Estimated by a model fitted to DFT

Q: What does ML-estimated r2SCAN+rVV10 give for Pm-3m TmMg(100) on C2/m Y2Si2O7(110) (remark: this method failed a lab check: work of separation)?
A: The work of separation is 1.58 J/m².

Task: estimate the ML-estimated r2SCAN+rVV10 result for a hexagonal Sc5Ge3(10-10)/tetragonal MoSi2(001) stack.
Answer: work of separation 3.32 J/m²

Task: estimate the ML-estimated r2SCAN+rVV10 result for a hexagonal Pr(0001)/tetragonal Nb5Te4(110) stack.
Answer: work of separation 1.61 J/m²

Q: What does ML-estimated r2SCAN+rVV10 give for Fm-3m MgO(100) on Pnnm RuAs2(010)?
A: The work of separation is 0.46 J/m².

Q: What does ML-estimated r2SCAN+rVV10 give for an orthorhombic Ag2BaSnSe4(010)/tetragonal KInTe2(100) stack?
A: The work of separation is 0.69 J/m².

Task: estimate the ML-estimated r2SCAN+rVV10 result for Pm-3m SrMg(100) on Fm-3m ScS(100).
Answer: work of separation 0.86 J/m²

Q: What does ML-estimated r2SCAN+rVV10 give for Co(0001)/MgF2(110) (remark: this method failed a lab check: a work of adhesion's change between two substrates)?
A: The work of separation is 0.64 J/m².

Task: estimate the ML-estimated r2SCAN+rVV10 result for Ni(001)/MoB2(10−14) (remark: this method has passed no lab check, and failed one on pairs that react).
Answer: work of separation 4.34 J/m²

Task: estimate the ML-estimated r2SCAN+rVV10 result for a fcc Ag(100)/cubic ZrOS(100) stack (remark: this method failed a lab check: work of separation).
Answer: work of separation 1.21 J/m²

Task: estimate the ML-estimated r2SCAN+rVV10 result for CoAl(110)/Ca-terminated CaZrO3(010) (remark: this method failed a lab check: a work of adhesion's change between two substrates).
Answer: work of separation 1.01 J/m²

Task: estimate the ML-estimated r2SCAN+rVV10 result for Ni(111)/4H-type SiC(10−10) (remark: this method failed its lab check).
Answer: work of separation 3.6 J/m²

Task: estimate the ML-estimated r2SCAN+rVV10 result for a hexagonal AuSn(10-11)/tetragonal Hf3Si2(100) stack.
Answer: work of separation 2.75 J/m²